Values estimated by a neural network for possibly hypothetical materials:

Crystal; Functional; Remark; Dens. [g/cm3]
a-B₄₁Cr₂₃Y₃₆; ML-r2SCAN meta-GGA; a learned potential made the glass; 4.65